Estimates for ideal, clean interfaces

[surrogate r2SCAN+rVV10] SrTl (110)/Ge2ON2 (110) stack (remark: this method failed a lab check: work of separation): work of separation W_sep = 2.4 J/m^2
[surrogate r2SCAN+rVV10] Fd-3m ZrMo2(100) on Fm-3m Fe3Al(100): work of separation W_sep = 4.5 J/m^2
[surrogate r2SCAN+rVV10] CaTe (100)/ZrS2 (0001) stack: work of separation W_sep = 0.3 J/m^2
[surrogate r2SCAN+rVV10] HfW2 (110)/NbRh3 (110) stack: work of separation W_sep = 6.2 J/m^2
[surrogate r2SCAN+rVV10] Fm-3m LaMg3(110) on Fm-3m Cs2TeBr6(100) (remark: this method failed a lab check: work of separation): work of separation W_sep = 0.6 J/m^2
[surrogate r2SCAN+rVV10] Mo3B2 (100)/monoclinic BiVO4 (11-1) stack (remark: this method failed a lab check: work of separation): work of separation W_sep = 2.3 J/m^2
[surrogate r2SCAN+rVV10] Bi3Se4 (0001)/NbC (100) stack: work of separation W_sep = 0.9 J/m^2
[surrogate r2SCAN+rVV10] TiH2 (112)/Ir2Si (010) stack: work of separation W_sep = 3.5 J/m^2